Estimated by a model fitted to DFT

1. Pm-3m Sr3SnO(100) on Fm-3m Al(100): estimated r²SCAN+rVV10 separation work 1.37 J m⁻²
2. Fm-3m LaSb(100) on Fm-3m ScS(100): estimated r²SCAN+rVV10 separation work 0.67 J m⁻²
3. NbAu2 (10-10) on a CaO (100) substrate: estimated r²SCAN+rVV10 (remark: this method failed a lab check: work of separation) separation work 1.37 J m⁻²
4. Nb5N6 (0001) on a Ta2Si (112) substrate: estimated r²SCAN+rVV10 separation work 3.75 J m⁻²
5. Ta3B2 (100) on a MoP (10-10) substrate: estimated r²SCAN+rVV10 separation work 4.31 J m⁻²
6. CdP2 (010) on a Zr3GeO8 (001) substrate: estimated r²SCAN+rVV10 separation work 0.64 J m⁻²
7. TbHg (100) on a HfN (100) substrate: estimated r²SCAN+rVV10 separation work 2.42 J m⁻²
8. Nb3Te4 (10-10) on a Li3P (0001) substrate: estimated r²SCAN+rVV10 (remark: this method failed a lab check: work of separation) separation work 0.95 J m⁻²
9. body-centered cubic W (110) on a MgV2O6 (10-1) substrate: estimated r²SCAN+rVV10 (remark: this method failed a lab check: work of separation) separation work 2.35 J m⁻²
10. MnPd (110) on a Ta2AlC (0001) substrate: estimated r²SCAN+rVV10 separation work 4.34 J m⁻²
11. P4/nmm BaHI(001) on R-3m RbSmO2(10-14): estimated r²SCAN+rVV10 separation work 0.23 J m⁻²
12. NbP (001) on a Cr5B3 (001) substrate: estimated r²SCAN+rVV10 separation work 4.92 J m⁻²